ML estimates (not simulated directly).

1. Mn9Al6Fe5W10 in P1, (110)-oriented surface: ML-DFT (r2SCAN) work function Φ 4.41 eV
2. Sr8VMn15Sb16 in Cm, (112) surface: ML-r2SCAN+rVV10 surface energy 0.78 J/m^2